Crystal, Symmetry, Case, Functional, Remark, Result
orthorhombic Y6Ni2Cu, Immm, (130) facet, ML-r²SCAN, -, WF 3.10 eV
Co (0001)–Zr-ended Zr2SnC (0001) interface, -, -, ML-r2SCAN+rVV10, this method failed a lab check, work of separation 4.47 J/m2